Estimated by a model fitted to DFT

Compound, Method, Remark, W_sep [J/m2]
K(110) in contact with wolframite-structured MgWO4(−111), ML-estimated r2SCAN+rVV10, this method failed a lab check: a work of adhesion's change between two substrates, 0.73
Pm-3m Ti3AlC(110) on P63/mmc InGaO3(11-20), ML-estimated r2SCAN+rVV10, this method failed a lab check: work of separation, 3.84
I4/m Ti5Te4(100) on Fm-3m Rb2PbCl6(110), ML-estimated r2SCAN+rVV10, this method failed a lab check: work of separation, 1.36
CdCl2(0001)/Li2S(111) interface, ML-estimated r2SCAN+rVV10, -, 0.31
Cmcm BaPd(010) on I-43d Bi4Si3O12(100), ML-estimated r2SCAN+rVV10, this method failed a lab check: work of separation, 1.57
ilmenite-type CaSnO3(10-14)/KLaO2(10-14) interface, ML-estimated r2SCAN+rVV10, -, 0.82
LaS(100)/CuGaTe2(110) interface, ML-estimated r2SCAN+rVV10, this method failed a lab check: work of separation, 1.14
LiTl(100)/Rb2Se(111) interface, ML-estimated r2SCAN+rVV10, this method failed a lab check: work of separation, 0.36
Zr5Te6(11-20)/Pt2Si(101) interface, ML-estimated r2SCAN+rVV10, -, 2.34
Pm-3m YbIn(111) on Pm-3m LaZn(111), ML-estimated r2SCAN+rVV10, -, 2.52
I41md TaP(103) on Im-3m W(111), ML-estimated r2SCAN+rVV10, -, 3.58
Pt3Ge2(001)/CuSbS2(001) interface, ML-estimated r2SCAN+rVV10, this method failed a lab check: work of separation, 0.84
Im-3m Mo(110) on P-421m BaTe3(101), ML-estimated r2SCAN+rVV10, this method failed a lab check: work of separation, 2.39
Pnma ZrPtGe(100) on I-42m Cu2WS4(001), ML-estimated r2SCAN+rVV10, this method failed a lab check: work of separation, 2.09
trigonal La2O3(01-11)/Bi2GeTe4(0001) interface, ML-estimated r2SCAN+rVV10, -, 0.41
PrMg2(110)/P2O5(100) interface, ML-estimated r2SCAN+rVV10, this method failed a lab check: work of separation, 1.5
Sb(0001)/MgSiN2(010) interface, ML-estimated r2SCAN+rVV10, this method failed a lab check: work of separation, 0.47
Na(110) in contact with antifluorite-structured Na2O(111), ML-estimated r2SCAN+rVV10, this method failed a lab check: a work of adhesion's change between two substrates, 0.28
NbPd3(001)/CoGa(110) interface, ML-estimated r2SCAN+rVV10, -, 4.22
HfIr3(100)/RuAl2(001) interface, ML-estimated r2SCAN+rVV10, this method failed a lab check: work of separation, 4.81
CeO2(111)/CdBr2(0001) [4H polytype] interface, ML-estimated r2SCAN+rVV10, -, 0.33
V8N(100)/Zr5Al3C(0001) interface, ML-estimated r2SCAN+rVV10, -, 4.12
TmMg(100)/ThN(100) interface, ML-estimated r2SCAN+rVV10, -, 2.63
YIr2(111)/Cs2GeF6(111) interface, ML-estimated r2SCAN+rVV10, this method failed a lab check: work of separation, 0.75